crystal & space group & method & formation energy per atom [eV/atom] \\
\hline
Pa$_2$Fe$_3$Co & Cmcm & ML-r2SCAN & -0.04 \\
MgScReN4 & Cmcm & ML-r2SCAN & -0.89 \\
Sr3CdTa2O9 & C2 & ML-r2SCAN & -3.04 \\
CsMn2OSe2 & P4/mmm & ML-r2SCAN & -1.38 \\